Estimates, from a fitted model

For each compound: ML-estimated band gap [electron-volts]; ML-estimated formation enthalpy [eV/atom]
Sr6Sn3Ge3Te3As14 | 0.84 -0.66
Ca0.02Zn0.98O | 3.29 -1.8
GaP0.914Sb0.086 [F-43m] | 2.01 -0.47
SrIn1.2Bi0.8Se4 | 1.46 -1.0
Sr4CuNi2W2O13 | 2.53 -2.5
KCdAsO4 | 4.02 -1.7
CaLa2PtO6 | 2.31 -2.8
Sn2SbS1.9Se0.1I3 [Cmcm, #63] | 1.58 -0.40
K6HgSe4 | 2.12 -1.2
Sr0.08Ca0.92I2 | 5.82 -1.9
Zn2P1.85As0.15O7 | 5.75 -2.3
Er3Mg0.47Ba0.03SiS7 | 2.76 -1.9
Cs0.02Rb0.98K2As | 0.87 -0.46
FeMgMo3O8 | 1.05 -2.1
Mn0.1SePb0.9 | 0.37 -0.52
K4LaSbS6 | 2.64 -1.4